Estimates, from a fitted model

For each compound: ML-estimated heat of formation [eV/atom]; ML-estimated Debye temperature [kelvin]
Pt2Zn | -0.40 268
GeAu | -0.01 182
strontium arsenide Sr3As14 (P21/c, monoclinic) | -0.47 205
RhSeI | -0.40 182
GeW2 | 0.05 352
cesium potassium neodymium chloride Cs2KNdCl6 | -2.48 164
SiPd19 | -0.09 268
SbSe4 | -0.10 160